Surrogate-model predictions

β-Ga2O3, Mg substituting for Ga and an extra Cu atom between lattice sites side by side; surrogate HSE06; reaction energy gain for Mg_Ga(0) + Cu_i(+2) → Mg_Ga–Cu_i(+2): 0.6 eV